# Neural-network predictions for possibly hypothetical materials (not calculations)

| compound | space group | case | method | remark | result |
|---|---|---|---|---|---|
| TlCu₅Se₃(111̄) surface | P1̄, #2 | from the bulk band edges | ML-DFT-HSE06 | - | E_vac − E_VBM 4.91 eV |
| Y2Te3 | C2221 | Y migration by the interstitial mechanism, charge: 3, path: the easiest | ML-r²SCAN+rVV10 on a learned potential's paths | - | diffusion barrier 1.73 eV |
| CoTi₃S₆ | P3̄1c, #163 | - | ML-DFT-r2SCAN | - | estimated band gap Eg 0.00 eV |
| interface of GaAs₀.₈₁₂₅Sb₀.₁₈₇₅ with Al₀.₇₅Ga₀.₂₅As₀.₃₇₅Sb₀.₆₂₅, pseudomorphic on GaAs(001) | - | - | ML-HSE06+SOC | this method failed a lab check | valence-band edge of GaAs₀.₈₁₂₅Sb₀.₁₈₇₅ above that of Al₀.₇₅Ga₀.₂₅As₀.₃₇₅Sb₀.₆₂₅ -0.18 eV |